Estimated by a model fitted to DFT

| compound | theory | remark | work of separation W_sep [J m-2] |
|---|---|---|---|
| CsCl-type YbIn(110)/hexagonal K3Bi(0001) junction | ML-r2SCAN+rVV10 | this method failed a lab check: work of separation | 0.75 |
| TaN(10-11) (P-62m)/cubic Nb3Ge(100) junction | ML-r2SCAN+rVV10 | - | 3.84 |